Estimated by a model fitted to DFT

m-HfO$_{2}$, (As$_\text{O}$–Nb$_\text{Hf}$) defect complex / estimated HSE06 / complex binding energy (As$_\text{O}^{-}$ + Nb$_\text{Hf}^{0}$ ⇌ (As$_\text{O}$-Nb$_\text{Hf}$)$^{-}$, isolated defects minus complex): 0.54 eV